# A fitted model's guesses for known or invented materials (not simulated directly)

ML-r2SCAN meta-GGA predicts that NbNi2Rh (P4/mmm) has a bulk over shear modulus of 2.14.
ML-r²SCAN+U gives Zn3NiO4 (Cmmm) a bulk over shear modulus of 2.36.
ML-r2SCAN meta-GGA predicts that Y3WAg2 (P4/mmm) has a bulk over shear modulus of 2.43.
ML-r2SCAN meta-GGA predicts that Cd6IrAs2 (P-62m) has a bulk over shear modulus of 3.83.
ML-r2SCAN meta-GGA predicts that Mg2Ti6Al3Zn4Fe9 (R-3) has a bulk over shear modulus of 1.90.
ML-r2SCAN meta-GGA predicts that Co16Cu4Pt5F15 (P-1) has a bulk over shear modulus of 2.82.
ML-r2SCAN meta-GGA gives RbB7O10(OH)2 (P-1) a bulk over shear modulus of 1.78.
ML-r2SCAN meta-GGA predicts that SrNiZn2 (Cmcm) has a bulk over shear modulus of 2.11.
ML-r2SCAN meta-GGA gives Ti2MnFeAg2In2 (P-1) a bulk over shear modulus of 2.85.
ML-r2SCAN meta-GGA predicts that MgNiCu14 (Amm2) has a bulk over shear modulus of 2.84.
ML-r2SCAN meta-GGA gives Ca8InN4 (I4/m) a bulk over shear modulus of 1.83.
ML-r2SCAN meta-GGA predicts that ScCu2Pt3 (P4/mmm) has a bulk over shear modulus of 2.94.